Estimated by a model fitted to DFT

Formula & Functional & Remark & Work of separation [J/m²] \\
\hline
BaZnO$_{2}$(10$\bar{1}$0)/BaF$_{2}$(110) interface & ML-estimated r2SCAN+rVV10 & - & 1.01 \\
TiGe$_{2}$(010)/Sb$_{2}$Te(0001) interface & ML-estimated r2SCAN+rVV10 & - & 0.75 \\
PdCoO$_{2}$(0001)/ScAl$_{3}$(111) interface & ML-estimated r2SCAN+rVV10 & - & 5.69 \\
ScAl$_{3}$(111)/B$_{13}$C$_{2}$(0001) interface & ML-estimated r2SCAN+rVV10 & - & 3.65 \\
Pd$_{3}$Te$_{2}$(010)/ZrGe(110) interface & ML-estimated r2SCAN+rVV10 & - & 2.23 \\
Zr(0001)/Cu$_{3}$Sn(100) interface & ML-estimated r2SCAN+rVV10 & - & 3.26 \\
CuAu$_{3}$(111)/tetragonal MoO$_{2}$(100) interface & ML-estimated r2SCAN+rVV10 & - & 0.87 \\
interface between Pb(001) and Ta-terminated Ta$_{2}$B(001) & ML-estimated r2SCAN+rVV10 & this method has passed no lab check, and failed one on pairs that react & 2.44 \\
FeNi$_{3}$(110)/KHoS$_{2}$(10$\bar{1}$4) interface & ML-estimated r2SCAN+rVV10 & this method failed a lab check: work of separation & 1.62 \\
LiGa(111)/Gd$_{2}$BiO$_{2}$(103) interface & ML-estimated r2SCAN+rVV10 & - & 0.89 \\
I4/mcm Zr2Ni(101) on Cmcm ScSi(111) & ML-estimated r2SCAN+rVV10 & - & 3.45 \\
monoclinic MoO$_{2}$(010)/TiO(001) interface & ML-estimated r2SCAN+rVV10 & - & 2.31 \\
Hf(10$\bar{1}$1)/Ti$_{3}$Al(0001) interface & ML-estimated r2SCAN+rVV10 & - & 3.78 \\
Fm-3m BaTe(100) on Cmc21 Rb2Se3(010) & ML-estimated r2SCAN+rVV10 & - & 0.28 \\
MgI$_{2}$(0001)/ThCl$_{4}$(101) interface & ML-estimated r2SCAN+rVV10 & - & 0.17 \\
LaRh(001)/TlSbTe$_{2}$(0001) interface & ML-estimated r2SCAN+rVV10 & this method failed a lab check: work of separation & 1.16 \\
Pm-3m ZrRu(110) on Fd-3m ZrMo2(111) & ML-estimated r2SCAN+rVV10 & - & 4.76 \\
K(110) on B-ended NbB2(0001) (aluminium diboride structure) & ML-estimated r2SCAN+rVV10 & this method has passed no lab check, and failed one on pairs that react & 1.54 \\
P63/mmc Ti2GaN(0001) on P6/mmm YCu5(10-10) & ML-estimated r2SCAN+rVV10 & - & 3.66 \\
I41/a BaWO4(001) on I-42d MgGeP2(001) & ML-estimated r2SCAN+rVV10 & - & 0.84 \\
I4/mcm W5Si3(101) on F-43m GaSb(110) & ML-estimated r2SCAN+rVV10 & this method failed a lab check: work of separation & 2.06 \\
Ba(110) on Y2Si2O7(110) (thortveitite structure) & ML-estimated r2SCAN+rVV10 & this method failed a lab check: a work of adhesion's change between two substrates & 0.81 \\
NiAl(110)/NaBr(100) interface & ML-estimated r2SCAN+rVV10 & this method failed a lab check: work of separation & 0.34 \\
Si(100)/Rb$_{2}$Se$_{3}$(010) interface & ML-estimated r2SCAN+rVV10 & - & 0.82 \\